Mg3ZnTe4 in P-43m was studied in ML-HSEsol, where its static dielectric constant equals 7.8.
InMnNaTe3 in Cm, No. 8 was studied in ML-r2SCAN+rVV10 and PBEsol+U, where its static dielectric constant equals 9.9.